Estimates, from a fitted model

The room-temperature ML-estimated band gap of CrNb₄O₈ is 0.68 eV.
The ML-estimated bulk modulus of FePdO₂ is 203 GPa.
Sb₀.₀₄Bi₀.₉₆S (RT): ML-estimated thermal conductivity = 1.02 W m⁻¹ K⁻¹
PbNa₈O₆ is associated with an ML-estimated melting temperature T_m of 1400 K.
Using TaTlO₃? Its ML-estimated thermal conductivity is 3.55 W/(m K).
Recall: the ML-estimated bulk modulus of LiGa₆Se₁₁In is 42.7 GPa.
Typical value at room temperature, ML-estimated energy gap of Tl₂S₃: 1.26 electron-volts
CsICl4    ML-estimated formation enthalpy    -1.02 eV atom⁻¹